Output of a DFT surrogate (not first-principles results).

With ML-r2SCAN+rVV10, we obtain for monolayer Bi2Se3 on Ir(100) an energy per unit area to separate the interface into unrelaxed slabs of 3.33 J/m2.
Calculations on the monolayer PdSe2/Sb(0001) interface with ML-r2SCAN+rVV10 yield an energy per unit area to separate the interface into unrelaxed slabs of 0.32 J/m2.